Machine-learning estimates, not calculations

1. ferroelectric orthorhombic HfO2, single Ca atom replacing Hf and substitutional Si on the Hf site side by side: surrogate HSE06 (remark: shallow levels aren't counted) charge transition level (-2/-4) below the conduction band minimum 0.66 eV
2. Cu2O [Pn-3m], As replacing a Cu atom paired with a F atom at an interstitial site: ML-estimated HSE06 (remark: shallow levels aren't counted) depth of the +1/0 level below the CBM 0.92 eV
3. monoclinic ZrO2 [P21/c], extra Cr atom between lattice sites as a nearest neighbour of interstitial Na: surrogate HSE06 (remark: shallow levels aren't counted) depth of the +2/+1 level below the CBM 1.55 eV
4. diamond-cubic Ge [Fd-3m], vacancy of Ge next to interstitial Cu: estimated HSE06 (remark: shallow levels aren't counted) transition level below conduction band (0/-1) 0.59 eV
5. α-quartz SiO2 [P3221], Se on O's site next to interstitial Li: ML-estimated HSE06 (remark: shallow levels aren't counted) transition level below conduction band (+1/-1) 1.58 eV
6. zinc-blende BAs, complex of a single As vacancy and the Nb_B substitutional defect at nearest-neighbour separation: ML-predicted HSE06 (remark: shallow levels aren't counted) energy of the +1/0 transition below the conduction band bottom 1.04 eV
7. HfZrO4 [Pc], Hf_i interstitial beside manganese replacing a zirconium atom, an ordered alloy: ML-predicted HSE06 (remark: shallow levels aren't counted) transition level below conduction band (+2/+1) 1.99 eV
8. wurtzite GaN [P63mc], nitrogen interstitial beside tantalum replacing a gallium atom: ML-HSE06 (remark: shallow levels aren't counted) energy of the 0/-1 transition below the conduction band bottom 0.05 eV
9. silicon, substitutional Br on the Si sublattice paired with an O atom at an interstitial site: ML-predicted HSE06 (remark: shallow levels aren't counted) depth of the +3/+2 level below the CBM 0.89 eV
10. 4H-SiC [P63mc], B_Si-Cl_i pair: surrogate HSE06 (remark: shallow levels aren't counted) transition level below conduction band (+1/0) 3.11 eV
11. diamond, As_C substitution next to an O interstitial: ML-HSE06 (remark: shallow levels aren't counted) +1/-1 thermodynamic level below the CBM 2.61 eV
12. zinc-blende SiGe, Se on the Ge sublattice in the first coordination shell of the F-on-Ge substitution, an ordered alloy: ML-HSE06 (remark: shallow levels aren't counted) distance of the +1/0 level below the conduction band 0.21 eV